A fitted model's guesses for possibly hypothetical materials

[ML-r2SCAN with HSE06's shift] non-crystalline (Al2O3)0.52(Ga2O3)0.48 (remark: a learned potential made the glass; this method failed a lab check): estimated Tauc gap = 4.12 eV
[ML-r2SCAN+rVV10] monolayer α-In2Se3 (tetrahedral In down) on CoSi2(111): unrelaxed work of adhesion = 0.31 J/m²
[ML-HSE06+SOC] junction between In0.25Ga0.75As and In0.4375Al0.5625As, (110) orientation, at the in-plane lattice constant of GaAs0.25P0.75 (remark: this method failed a lab check): VBO (In0.25Ga0.75As relative to In0.4375Al0.5625As) = 0.25 eV
[an ML model of a learned potential] non-crystalline (SiO2)0.907(La2O3)0.066(Y2O3)0.027: volumetric mass density = 2.81 g/cm^3
[ML-r2SCAN+rVV10 with HSE06 band edges] cadmium beryllium telluride Cd3BeTe4 (I-42m, no. 121), substitutional Sb on the Te site, in the growth that favours it most (remark: further charges may be stable): E_form (EF at midgap) = 0.51 eV
[ML-HSE06] titanium nickel tin antimonide Ti2Ni2SnSb (I-42d, no. 122): estimated band gap = 0.00 eV
[ML-r2SCAN+rVV10 with HSE06 band edges] Fe(110) on LaInO3(010) (orthorhombic perovskite structure): n-SBH = 1.44 eV
[ML-r2SCAN] aluminum vanadium chromium carbide AlV3Cr5C2 (P4mm, no. 99): Drude plasma frequency = 2.32 eV
[ML-r2SCAN+rVV10] non-crystalline Hf0.8Al0.2O1.761N0.093 (remark: a learned potential made the glass): tensile modulus = 156 GPa
[ML-r2SCAN] a-Hf57La23W10Ta10 (remark: a learned potential made the glass): E_form = 0.22 eV/atom
[ML-r2SCAN with hybrid band edges] amorphous Y0.8Al0.2O1.5 on monolayer MoTe2 (remark: a learned potential made the glass; this method failed a lab check): electron tunneling barrier = 2.80 eV
[ML-r2SCAN] gold (P4_132, no. 213), single scandium impurity atom: solution enthalpy referenced to the pure solute element = -2.47 eV
[ML-r2SCAN] Tc in Au at 600 K: Gibbs energy of GB segregation = -0.10 eV
[ML-r2SCAN] InGaAsBi (R3m, no. 160): estimated band gap = 0.00 eV
[ML-r2SCAN] Mn2TiAs (Fm-3m): elastic shear modulus = 45.2 GPa
[ML-r2SCAN+rVV10] non-crystalline (B2O3)0.274(SiO2)0.446(WO3)0.28 (remark: a learned potential made the glass): volumetric mass density = 3.16 g/cm^3
[ML-r2SCAN+rVV10] non-crystalline (ZnO)0.541(Ga2O3)0.176(GeO2)0.282 (remark: a learned potential made the glass): tensile modulus = 88 GPa
[an ML model of a learned potential] amorphous Si69Sc21Ti10 oxide: volumetric mass density = 2.50 g/cm^3
[ML-r2SCAN+rVV10] C14H12RaN2O8S2 (P-1, no. 2): effective mass of a hole (m*h) = 11.5 m_e
[ML-r2SCAN] Zr2Sc3Mn7Nb2Al3 (Pm, no. 6): estimated band gap = 0.00 eV
[ML-r2SCAN+rVV10] rubidium magnesium aluminum antimonide RbMgAlSb2 (C2/m, no. 12): effective mass of a hole (m*h) = 0.70 m_e
[ML-r2SCAN+rVV10] Cd5Pd2 (P-1): estimated band gap = 0.00 eV
[ML-r2SCAN+rVV10] Im-3m W(110) on Pm-3m ScPt3(111) (remark: this method failed a lab check): ideal work of separation = 5.17 J/m²
[ML-r2SCAN+U] Cr2SnSeO8 (Cmmm): formation energy from the elements = -1.71 eV/atom